Crystal & Symmetry & System & Method & Result \\
\hline
TaCu6Ga4Al2 & Pm & (001) surface & ML-RPBE & energy of oxygen adsorption with the revised Perdew–Burke–Ernzerhof (RPBE) functional -0.36 eV \\
(10$\bar{1}$)-oriented CaTi$_8$Sn$_{15}$O$_{32}$ surface & Cm & - & ML-RPBE & energy of hydrogen adsorption with the revised Perdew–Burke–Ernzerhof (RPBE) functional 0.19 eV \\
(110)-oriented SrLaZn$_2$InAu$_6$ surface & Pbam & - & an ML model of the study of adsorption in HSE06 (starting from r2SCAN's structures) & energy of adsorption of H$_2$O from the Heyd–Scuseria–Ernzerhof (HSE06) functional -0.74 eV \\
(1$\bar{1}$1)-oriented Pt$_8$GeSi$_7$ surface & P$\bar{1}$ & - & ML-BEEF-vdW, on RPBE's structures & adsorption energy ΔE_H calculated with the BEEF-vdW functional -0.50 eV \\
TaW2Pt2 & P4/mmm & (001) surface & ML-r2SCAN & energy of oxygen adsorption with the regularized-restored SCAN (r²SCAN) functional -0.11 eV \\
Cu$_3$VTe$_4$ (copper vanadium telluride) & I$\bar{4}$c2 & (101)-oriented surface & ML-RPBE & DFT-RPBE CH$_3$ adsorption energy 1.07 eV \\
Li2BaCu9 & P4/mbm & (221) surface & an ML model of the study of adsorption in HSE06+D4 (starting from r2SCAN's structures) & HSE06-D4 E$_{ad}$ of H -0.63 eV \\
(001)-oriented Ti$_3$GaC surface & Cmcm & - & an ML model of the study of adsorption in HSE06+D4 (starting from r2SCAN's structures) & HSE06-D4 E$_{ad}$ of H -1.39 eV \\